Ta$_{3}$Ba on Al$_{2}$O$_{3}$, with 7 interfacial O atoms per nm² by ML-r²SCAN (remark: a learned potential made the glass) → unrelaxed work of separation 1.9 J m⁻²
largely disordered PtY on HfSiO$_{4}$, with 7 interfacial O atoms per nm² by ML-r²SCAN (remark: a learned potential made the glass) → unrelaxed work of separation 2.5 J m⁻²
CuTl on HfO$_{2}$ by ML-r²SCAN (remark: a learned potential made the glass) → unrelaxed work of separation 0.3 J m⁻²
crystalline Sr3WN4 on amorphous ZrO2 by ML-r²SCAN (remark: a learned potential made the glass) → unrelaxed work of separation 2.6 J m⁻²
La$_{3}$Ti on Al$_{2}$O$_{3}$ by ML-r²SCAN (remark: a learned potential made the glass) → unrelaxed work of separation 3.3 J m⁻²
crystalline W3Pt on amorphous ZrO2 by ML-r²SCAN (remark: a learned potential made the glass) → unrelaxed work of separation 3.2 J m⁻²
largely disordered Au$_{3}$Ca on HfO$_{2}$ by ML-r²SCAN (remark: a learned potential made the glass) → unrelaxed work of separation 2.1 J m⁻²
MoLu on HfO$_{2}$ by ML-r²SCAN (remark: a learned potential made the glass) → unrelaxed work of separation 3.6 J m⁻²
Cd$_{3}$Al on ZrO$_{2}$ by ML-r²SCAN (remark: a learned potential made the glass) → unrelaxed work of separation 1.0 J m⁻²
V$_{3}$Ba on HfO$_{2}$, with 4.5 interfacial O atoms per nm² by ML-r²SCAN (remark: a learned potential made the glass) → unrelaxed work of separation 2.6 J m⁻²
W3V on amorphous ZrO2 by ML-r²SCAN (remark: a learned potential made the glass) → unrelaxed work of separation 3.3 J m⁻²
largely disordered RuAu on Al$_{2}$O$_{3}$, with 2 interfacial O atoms per nm² by ML-r²SCAN (remark: a learned potential made the glass) → unrelaxed work of separation 1.5 J m⁻²